Rough figures, taken from calculations and perturbed at random.

The approximate DFT (r2SCAN) data give the energy of vacancy formation for vacancy-assisted diffusion of substitutional Cr on Ta sites in bcc Ta as about 2.74 eV.
With approximate r2SCAN (VASP, relaxed), the segregation energy relative to the bulk for Sb for Si in plane 2 (site 2, with 1 Zr and 4 Si as neighbours) at a contact of amorphous Zr0.50Si0.50 on Si, sample 2 is -0.99 eV.
For the association energy (Fermi level at the valence band maximum, positive means attraction) of the C_Al–Cl_O pair in α-Al₂O₃ (remark: a lower state of C_Al–Cl_O(+3) may be missing; C_Al–Cl_O can rearrange into a lower defect), approximate hybrid DFT (HSE06) yields 0.08 eV.
The predicted VBO (In₀.₇₅Ga₀.₂₅As − Al₀.₃₇₅Ga₀.₆₂₅As₀.₅₆₂₅Sb₀.₄₃₇₅) for a Ga₀.₂₅In₀.₇₅As/Al₀.₃₇₅Ga₀.₆₂₅As₀.₅₆₂₅Sb₀.₄₃₇₅ heterostructure, (001) orientation, at the in-plane lattice constant of In₀.₇₅Ga₀.₂₅As, using approximate HSE06+SOC, is about -0.1 eV.
Approximate r2SCAN+rVV10 puts the unrelaxed work of separation W_sep for the Ti₂CCl₂–single-layer ZrS₂ interface at about 0.04 J/m2.
We report the approximate r2SCAN (VASP, on a learned potential's structure, cutoff ev: 450, mesh ang: 45) energy of segregation per defect for a Σ9(221) grain boundary in Ir with its roomy atom taken out as -1.40 eV.
